ML-r²SCAN gives MgEr/CdSe(0001̄) an interface energy of -2.03 J/m².

ML-r²SCAN predicts that MoN/AlSb(001) has an interface energy of -3.23 J/m².

ML-r²SCAN gives Ca₅Si₃/AlN(101̄0) an interface energy of 1.54 J/m².

ML-r²SCAN predicts that YZn₃/GaP(110) has an interface energy of 0.09 J/m².

ML-r²SCAN gives Ru2Si on 6H-SiC(0001) an interface energy of 1.49 J/m².

ML-r²SCAN predicts that TiB₂/InGaAs₂(001) has an interface energy of 2.18 J/m².

ML-r²SCAN predicts that Mn₅Si₃/Si(100), with segregated Be has an interface energy of 2.51 J/m².

ML-r²SCAN gives Nb₃Au/BAs(110) an interface energy of 0.90 J/m².